Machine-learning estimates, not calculations

Pt2Si(100) on SrS2(001) by surrogate r2SCAN+rVV10 (remark: this method failed a lab check: work of separation) => work of separation 1.87 J/m²
SrCaSn(100) on CaCrO4(110) by surrogate r2SCAN+rVV10 => work of separation 1.53 J/m²
P21/c Pd7Se2(100) on P-3m1 HfS2(0001) by surrogate r2SCAN+rVV10 (remark: this method failed a lab check: work of separation) => work of separation 0.84 J/m²
CuAl2(101) on Ag2ZnSnS4(110) by surrogate r2SCAN+rVV10 (remark: this method failed a lab check: work of separation) => work of separation 1.4 J/m²
Pm-3m CsPbBr3(100) on I4mm Pb2ZrTiO6(110) [perovskite (100)] by surrogate r2SCAN+rVV10 => work of separation 1.01 J/m²
P4/nmm LaOCl(001) on P41212 TeO2(101) by surrogate r2SCAN+rVV10 => work of separation 0.26 J/m²
Fm-3m TaN(100) on P6/mmm YCu5(0001) by surrogate r2SCAN+rVV10 => work of separation 2.17 J/m²
Au(111) on LaPb3(110) by surrogate r2SCAN+rVV10 => work of separation 1.85 J/m²
FePd(001) on KO(110) by surrogate r2SCAN+rVV10 (remark: this method failed a lab check: work of separation) => work of separation 1.24 J/m²
Ta2B(101)/Pd(001) interface by surrogate r2SCAN+rVV10 (remark: this method has passed no lab check, and failed one on pairs that react) => work of separation 4.95 J/m²
Tm(10-10) on Cu3Au(111) by surrogate r2SCAN+rVV10 => work of separation 3.06 J/m²
TiRu(111) on LaCd(111) by surrogate r2SCAN+rVV10 => work of separation 3.28 J/m²
NbGe2(0001) on ScAl3(100) by surrogate r2SCAN+rVV10 => work of separation 2.81 J/m²
PbBrF(001) on Cu2CdGeSe4(001) by surrogate r2SCAN+rVV10 => work of separation 0.35 J/m²
InBr(010) on Ca4Bi2O(001) by surrogate r2SCAN+rVV10 => work of separation 0.63 J/m²
monoclinic MoO2(10-1) on Ta5Si3(110) by surrogate r2SCAN+rVV10 => work of separation 3.17 J/m²
HoTe(100) on AuSn(10-11) by surrogate r2SCAN+rVV10 => work of separation 1.45 J/m²
Pa-3 RuS2(100) on F-43m ZnSe(100) by surrogate r2SCAN+rVV10 => work of separation 1.09 J/m²
Cmcm YSi(010) on I41/amd Mg2NF(101) by surrogate r2SCAN+rVV10 (remark: this method failed a lab check: work of separation) => work of separation 1.19 J/m²
ScPd3(111) on Tl2PtCl6(100) by surrogate r2SCAN+rVV10 (remark: this method failed a lab check: work of separation) => work of separation 0.87 J/m²
AgGaS2(101) on LaVO4(011) by surrogate r2SCAN+rVV10 => work of separation 0.6 J/m²
Sr(10-10) on Li(100) by surrogate r2SCAN+rVV10 => work of separation 0.72 J/m²
Zr5Si3(0001) on MgPd(111) by surrogate r2SCAN+rVV10 => work of separation 3.9 J/m²
P63/mmc Hf3Al3C5(0001) on Pnma PtSi(101) by surrogate r2SCAN+rVV10 => work of separation 3.11 J/m²